Machine-learned estimates follow: all values approximate what the named method would give, and none is a calculation or measurement. Some random noise has been added.

Going by ML-estimated HSE06, the defect-pair binding energy for Ge (Fd-3m) with Ti occupying one Ge site sitting right next to an extra S atom between lattice sites (remark: all defects neutral) should be about 1.8 eV.
[ML-estimated HSE06] The pair binding energy for the F interstitial with interstitial Hf as its nearest neighbour in germanium (remark: all defects neutral) is about 2.00 eV.
For the 1NN complex of vanadium at an interstitial site with As on the Si sublattice in SiGe (F-43m), we find the ML-estimated HSE06 neutral-pair binding energy to be 0.1 eV.
We report the ML-estimated HSE06 interstitial-to-cluster binding energy for one vanadium atom in an interstitial position held at a complex of one vacancy and one B on adjoining lattice sites in Si (remark: all defects neutral) as 4.1 eV.
As for the complex formed when interstitial Cr joins the Mg3V cluster in germanium, the trapping energy (energy released when the neutral cluster binds one more neutral interstitial) with ML-estimated HSE06 comes out at 2.49 eV.
The ML-estimated HSE06 functional places the pair binding energy (energy of the isolated neutral defects minus that of the neutral pair) for a complex of Al occupying one Ge site and one Ta atom in place of a host Ge atom at nearest-neighbour separation in SiGe (F-43m) at 0.9 eV.
For an extra Zr atom between lattice sites with one Pd atom in place of a host Si atom as its nearest neighbour in SiGe, the ML-estimated HSE06 pair binding energy (energy of the isolated neutral defects minus that of the neutral pair) is 2.06 eV.
Applied to Nb on the Si sublattice immediately neighbouring a substitutional Ru atom in silicon, ML-estimated HSE06 gives the binding energy (separated minus paired, all defects neutral) as 1.79 eV.
The table lists the ML-estimated HSE06 binding energy (cost of moving the two defects far apart, all species neutral) for SiGe, ordered as zinc blende (the real alloy is random) with the Si monovacancy sitting right next to Au substituting for Ge as 1.6 eV.
The ML-estimated HSE06 data give the defect-defect binding energy for Cl on the Si sublattice adjacent to a single Al interstitial in Si (Fd-3m) (remark: all defects neutral) as 3.3 eV.
For reference, the ML-estimated HSE06 interstitial trapping energy (energy before capture minus energy after, neutral charge states throughout) for the Fe interstitial held at a vacant site bordered by two In in substitutional positions in germanium is about 2.01 eV.
Estimated binding energy (drop in energy from two distant neutral defects to one neutral pair) for substitutional W on the Ge site as a nearest neighbour of interstitial Au in SiGe, ordered as zinc blende (the real alloy is random) (ML-estimated HSE06): 1.2 eV.
The ML-estimated HSE06 result for the interstitial trapping energy (energy before capture minus energy after, neutral charge states throughout) of the Ni interstitial added to a single As4V defect in silicon is 1.9 eV.
For the binding energy (separated minus paired, all defects neutral) for Al substituting for Si next to Pd on the Si sublattice in Si (Fd-3m), the ML-estimated HSE06 value is 0.45 eV.
